# Values estimated by a neural network for possibly hypothetical materials (not calculations)

Q: What does ML-r²SCAN with HSE06 band edges give for C on P's site in IrPTe in Pbca (remark: further charges may be stable)?
A: The E(0/-1) - E_VBM is 0.26 eV.

Q: What does ML-r²SCAN with HSE06 band edges give for Mg_La in lanthanum copper oxyselenide in P4/nmm (remark: further charges may be stable)?
A: The E(0/-1) - E_VBM is 0.01 eV.

Task: estimate the ML-r²SCAN with HSE06 band edges result for Ti on Fe's site in Ca3Fe2Ge3O12 in Ia-3d (remark: further charges may be stable).
Answer: E(0/-1) - E_VBM 4.18 eV

Q: What does ML-DD-RSH-CAM give for V_F in LaHfO3F in Pca21 (remark: further charges may be stable)?
A: The E(0/-1) - E_VBM is 6.30 eV.

Q: What does ML-HSE give for C_O in stannic oxide in Pbcn (remark: further charges may be stable)?
A: The E(0/-1) - E_VBM is 3.06 eV.

Task: estimate the ML-r²SCAN with HSE06 band edges result for Sb_Ge in Cu2HgGeS4 in Pmn21 (remark: further charges may be stable).
Answer: E(0/-1) - E_VBM 1.04 eV

Task: estimate the ML-HSE result for O_i in AlVTe2O8 in R3 (remark: further charges may be stable).
Answer: E(0/-1) - E_VBM 2.05 eV

Q: What does ML-r²SCAN+rVV10 with HSE06 band edges give for Ga_In in Cu2InAlTe4 in I-4 (remark: further charges may be stable)?
A: The E(0/-1) - E_VBM is 1.46 eV.

Q: What does ML-r²SCAN with HSE06 band edges give for Li_Ca in ekanite (Ca2ThSi8O20) (remark: further charges may be stable)?
A: The E(0/-1) - E_VBM is 2.06 eV.

Task: estimate the ML-r²SCAN with HSE06 band edges result for Al_Si in Si25C23 in P3m1 (remark: further charges may be stable).
Answer: E(0/-1) - E_VBM 0.28 eV

Task: estimate the ML-r²SCAN with HSE06 band edges result for S_Sb in RuSbS in P21 (remark: further charges may be stable).
Answer: E(0/-1) - E_VBM 1.05 eV

Q: What does ML-HSE give for Li on Zn's site in CdZnAsP in P212121 (remark: further charges may be stable)?
A: The E(0/-1) - E_VBM is 0.00 eV.